Properties predicted by machine learning for possibly hypothetical materials:

With ML-r2SCAN+rVV10 with HSE06 band edges, we obtain for the Ag vacancy in HgAg2SiTeSe3 (Cm) (remark: further charges may be stable) a transition level above valence band (0/-1) of 0.0 eV.

Calculations on N2H8ZnF4 (P2_1/c) with ML-r2SCAN+rVV10 yield a hole mass of 2.5 m_e.

With ML-r2SCAN+rVV10, we obtain for ThSe2Br2 (C2/m) a mean electron effective mass of 1.1 m_e.

Calculations on Sr5BaSi6 (Cmmm) with ML-r2SCAN meta-GGA yield a plasma frequency of 2.0 eV.